Estimates for ideal, clean interfaces

| Compound | Functional | Ideal work of separation (W_sep) [J m-2] |
|---|---|---|
| B2 YAg(111)/hexagonal LaGa2(0001) | ML-estimated r²SCAN+rVV10 | 2.49 |